Estimated by a model fitted to DFT

surrogate r²SCAN+rVV10 gives Ta5B6(010) grown on Ti3B4(001) a W_sep of 5.23 J/m2. surrogate r²SCAN+rVV10 predicts that CuAu(101) on a MoN(10−10) substrate (remark: this method has passed no lab check, and failed one on pairs that react) has a W_sep of 2.17 J/m2. surrogate r²SCAN+rVV10 predicts that Mo(110) on Ni2Si(101) (Co2Si structure) (remark: this method has passed no lab check, and failed one on pairs that react) has a W_sep of 4.64 J/m2. surrogate r²SCAN+rVV10 predicts that Ti(0001) grown on CdTe(110) (remark: this method failed a lab check: work of separation) has a W_sep of 2 J/m2. surrogate r²SCAN+rVV10 predicts that Zr5Te4(100) grown on NdPt2(110) has a W_sep of 1.68 J/m2. surrogate r²SCAN+rVV10 gives Mo3Al2C(100) grown on HoRh(110) a W_sep of 3.41 J/m2. surrogate r²SCAN+rVV10 gives Sr(001) on Si-ended Mo3Si(110) (A15 structure) (remark: this method has passed no lab check, and failed one on pairs that react) a W_sep of 2.06 J/m2. surrogate r²SCAN+rVV10 gives Ga(111) grown on Ni3Se2(01-12) a W_sep of 1.72 J/m2. surrogate r²SCAN+rVV10 gives P63/mmc MnBi(10-10) on Pm-3m Ti3AlN(110) a W_sep of 2.66 J/m2. surrogate r²SCAN+rVV10 gives Fd-3m Co3O4(100) on F-43m AlP(100) a W_sep of 3.58 J/m2. surrogate r²SCAN+rVV10 gives K(110) on a MgWO4(010) substrate (remark: this method failed a lab check: a work of adhesion's change between two substrates) a W_sep of 0.56 J/m2. surrogate r²SCAN+rVV10 gives Ta4AlC3(0001) grown on CoPt(101) a W_sep of 5.12 J/m2. surrogate r²SCAN+rVV10 predicts that Zr5Al3C(0001) grown on Xe(111) (remark: this method failed a lab check: work of separation) has a W_sep of 0.27 J/m2. surrogate r²SCAN+rVV10 gives Rh(001) on a MgTiO3(0001) substrate (remark: this method failed a lab check: a work of adhesion's change between two substrates) a W_sep of 1.27 J/m2. surrogate r²SCAN+rVV10 predicts that Cmcm NbB(111) on I-42d CuBSe2(110) (remark: this method failed a lab check: work of separation) has a W_sep of 2.06 J/m2. surrogate r²SCAN+rVV10 gives ZrSi(010) grown on TlF3(010) (remark: this method failed a lab check: work of separation) a W_sep of 3.19 J/m2. surrogate r²SCAN+rVV10 gives Ti2InN(0001) grown on TlInSe2(100) (remark: this method failed a lab check: work of separation) a W_sep of 2.31 J/m2. surrogate r²SCAN+rVV10 gives Cu2GeTe3(010) grown on ErSb(100) a W_sep of 0.67 J/m2. surrogate r²SCAN+rVV10 predicts that Fm-3m Cs2TeCl6(110) on I-42d CuAlTe2(110) has a W_sep of 0.41 J/m2. surrogate r²SCAN+rVV10 predicts that Ti2GaN(0001) grown on Rh(100) has a W_sep of 6.48 J/m2. surrogate r²SCAN+rVV10 gives Ni3P(110) grown on CaS(100) (remark: this method failed a lab check: work of separation) a W_sep of 1.06 J/m2. surrogate r²SCAN+rVV10 gives P-6m2 MoC(10-10) on P21/c As2S3(010) (remark: this method failed a lab check: work of separation) a W_sep of 1.08 J/m2. surrogate r²SCAN+rVV10 predicts that Mo3Ga(111) grown on LaSn3(111) has a W_sep of 3.01 J/m2. surrogate r²SCAN+rVV10 gives Pm-3m Na3OCl(110) on P21/c LaTaO4(001) a W_sep of 1.4 J/m2.